Approximate values from a learned model for possibly hypothetical materials (not calculations):

| Compound | Functional | Minimum interfacial distance [Å] |
|---|---|---|
| tetragonal Co2B(101)/rock-salt MgO(100) | ML-r²SCAN+rVV10 | 2.1 |
| tetragonal CuGaTe2(110)/γ-Bi2MoO6(100) | ML-r²SCAN+rVV10 | 1.9 |
| CsCl-type PrCd(100)/cubic MnO(100) | ML-r²SCAN+rVV10 | 2.5 |
| TiSi2(001) [Cmcm]/CsCl-type NdHg(110), fit 2 | ML-r²SCAN+rVV10 | 2.7 |
| tetragonal Sn(100)/cubic GaN(111)A | ML-r²SCAN+rVV10 | 2.1 |
| cubic K2PdCl6(100)/trigonal AgScSe2(10-10) | ML-r²SCAN+rVV10 | 2.6 |
| α-Pt2Si(112)/cubic BaNbO3(111) | ML-r²SCAN+rVV10 | 2.6 |
| tetragonal AlInAs2(112) [zincblende (110)]/orthorhombic Zr2Se(100) | ML-r²SCAN+rVV10 | 2.6 |
| cubic ScF3(110)/hexagonal MoTe2(0001) | ML-r²SCAN+rVV10 | 3.2 |
| rhombohedral InGaZnO4(11-20)/stannite Cu2CdSnTe4(101) | ML-r²SCAN+rVV10 | 2.0 |
| P-3m1 ZrSe2(0001) on Cmcm Ca3VN3(010), fit 2 | ML-r²SCAN+rVV10 | 3.0 |
| cubic CoSi2(110)/cubic CdTe(110) | ML-r²SCAN+rVV10 | 2.6 |
| hexagonal LaCu2(10-11)/rock-salt NiO(100) | ML-r²SCAN+rVV10 | 2.1 |
| Pm-3m PrCd(100) on P42/mnm GeO2(110) | ML-r²SCAN+rVV10 | 2.3 |
| tetragonal CdAs2(100)/orthorhombic RuGa2(010) | ML-r²SCAN+rVV10 | 2.4 |
| hexagonal NbN(10-10)/tetragonal CuGaS2(101) | ML-r²SCAN+rVV10 | 1.9 |
| hexagonal Ho(0001)/α-GaGeTe(0001) | ML-r²SCAN+rVV10 | 3.0 |
| cubic CsBr(100)/tetragonal AlGaAs2(100) [zincblende (110)] | ML-r²SCAN+rVV10 | 2.5 |
| L12 NbRh3(111)/hexagonal SrPd5(11-21) | ML-r²SCAN+rVV10 | 2.6 |
| R-3m NaTlO2(10-14) on P63/mmc InGaO3(10-10), fit 2 | ML-r²SCAN+rVV10 | 2.0 |
| CsCl-type HoHg(111)/tetragonal MnPd(110) | ML-r²SCAN+rVV10 | 2.7 |
| hexagonal MnSb(10-10)/cubic CsPbCl3(100) | ML-r²SCAN+rVV10 | 2.5 |
| rhombohedral Ti8C5(01-12)/pyrochlore La2Zr2O7(110) | ML-r²SCAN+rVV10 | 1.9 |
| cubic SrO(100)/c-BN(110) | ML-r²SCAN+rVV10 | 1.7 |
| tetragonal TiAl3(101)/tetragonal TaO2(100) | ML-r²SCAN+rVV10 | 1.8 |
| hexagonal Hf(10-10)/tetragonal ZnP2(001) | ML-r²SCAN+rVV10 | 2.5 |
| C49 ZrSi2(021)/monoclinic HfTe3(001) | ML-r²SCAN+rVV10 | 2.7 |
| P-3m1 TiSe2(0001) on Pnma LaScO3(100) | ML-r²SCAN+rVV10 | 3.0 |
| bcc K(110)/orthorhombic ScAlN2(010) [wurtzite (10-10)] | ML-r²SCAN+rVV10 | 2.8 |
| cubic ScPt(110)/orthorhombic Sr3P4(010) | ML-r²SCAN+rVV10 | 2.5 |
| bcc Nb(110)/cubic NbRuSb(110), fit 3 | ML-r²SCAN+rVV10 | 2.7 |
| P63/mmc Ru(10-10) on P6222 NbSi2(10-10) | ML-r²SCAN+rVV10 | 2.3 |